Approximate values: calculated results with some random noise added.

The approximate r²SCAN+rVV10 with HSE06 band edges result for the conduction offset (film less substrate) of the cubic CaO(100)/cubic ZnS(100) heterojunction is about 0.47 eV.
Density functional theory with approximate r²SCAN (VASP, relaxed) puts the shift of the electron barrier for the gallium dopant replacing silicon at site 1 of atomic plane 4 (coordinated by 4 Si) at the interface between silicon and amorphous Ti0.50Si0.50, sample 6 at 0.5 eV.
For the transition level above valence band (+1/0) of La on Zr's site next to Y on Zr's site in monoclinic ZrO2 (P21/c) (remark: the host may rearrange around La_Zr–Y_Zr(+1)), approximate DFT-r2SCAN yields -0.76 eV.
The table lists the approximate DFT-r2SCAN segregation energy (from the interior of Si) for Tl in place of Ge or Si at the interface of Ge on Si(001) (1.69×10¹⁴ per cm²) as about -0.48 eV.
The value we adopt for the approximate DFT-HSE06 binding energy (positive if they attract) (between neutral defects) of a defect pair of carbon replacing silicon and phosphorus replacing germanium in zinc-blende Si0.5Ge0.5 (an ordered alloy) (remark: C_Si–P_Ge(0) can rearrange into a lower defect; C_Si(0) can rearrange into a lower defect) is about 0.02 eV.
When B replacing Ge or Si at the interface between Si0.5Ge0.5 and the Si(001) substrate (0.84×10¹⁴ per cm²) (remark: the alloy is an ordered stand-in) is treated with approximate DFT-r2SCAN, the segregation energy (from the interior of Si) is -0.22 eV.
